# Properties predicted by machine learning for materials that may not exist (not first-principles results)

RhO2/InP (110) / ML-r2SCAN with HSE06 band edges (remark: this method failed a lab check) / n-type Schottky barrier: 0.48 eV
TlBe3Sb [P-42m, no. 111] / ML-r2SCAN+rVV10 / predicted bandgap: 0.00 eV
BaSc3Ag6Au4 [Imm2, no. 44] / ML-r2SCAN meta-GGA / plasma frequency ωp: 3.18 eV
Hf3Ni2AuZn3 [P-62m, no. 189] / ML-r2SCAN meta-GGA / predicted bandgap: 0.00 eV
ZnCrSF5 [P1, no. 1], (10-1) surface plane / ML-r2SCAN+U / surface energy per unit area: 0.34 J m⁻²
melt-quenched amorphous Si28.3Zr5O66.7 / ML-r2SCAN+rVV10 (remark: a learned potential made the glass) / energy of formation from the elements: -3.05 eV per atom
Y4C7 [P21/c, no. 14], Ga on the C site (GaC) / ML-HSE06 hybrid DFT (remark: further charges may be stable) / (-/0) defect level above the top of the valence band: 0.18 eV
PbS (110) contacted by V3Ge (110) / ML-r2SCAN+rVV10 with HSE06 band edges (remark: this method failed a lab check) / n-type Schottky barrier: -0.07 eV